Calculated results with some random noise added

| Formula | Symmetry | System | Theory | Remark | Result |
|---|---|---|---|---|---|
| α-quartz SiO2 | P3221 | Mg on Si's site next to interstitial Cu | approximate HSE06 | Mg_Si–Cu_i(0) can rearrange into a lower defect; Mg_Si–Cu_i can rearrange into a lower defect; the host may rearrange around Mg_Si(0) | complex binding energy (> 0 is attractive) for neutral pair from neutral constituents 8.06 eV |
| monoclinic HfO2 | P21/c | Nb on Hf's site next to interstitial H | approximate HSE06 | - | complex binding energy (> 0 is attractive) for Nb_Hf• + Hᵢ′ ⇌ (Nb_Hf-Hᵢ)× 1.07 eV |
| monoclinic ZrO2 | P21/c | Cl on O's site next to Sr on Zr's site | approximate HSE06 | the host may rearrange around Cl_O(+3); the host may rearrange around Sr_Zr(0) | complex binding energy (> 0 is attractive) for Cl_O••• + Sr_Zr× + h⁺ ⇌ (Cl_O-Sr_Zr)•••• 0.91 eV |
| diamond cubic silicon | No. 227 | pair made of a substitutional gold atom and an interstitial oxygen atom | approximate HSE06 | - | complex binding energy (> 0 is attractive) for Au_Si′ + Oᵢ× ⇌ (Au_Si-Oᵢ)′ 0.46 eV |
| ordered Hf₀.₅Zr₀.₅O₂ | No. 7 | pair made of a nitrogen atom occupying an oxygen lattice site and a nitrogen atom occupying an oxygen lattice site, long-range-ordered alloy | approximate HSE06 | - | complex binding energy (> 0 is attractive) for N_O′ + N_O′ ⇌ (N_O-N_O)′′ -0.71 eV |
| cubic indium oxide | - | pair made of a carbon atom occupying an oxygen lattice site and a silicon atom occupying an indium lattice site | approximate HSE06 | C_O–Si_In(+5) has rearranged away from the named sites; C_O–Si_In(+5) may not be converged; the host may rearrange around C_O(+4) | complex binding energy (> 0 is attractive) for C_O•••• + Si_In• ⇌ (C_O-Si_In)••••• 0.5 eV |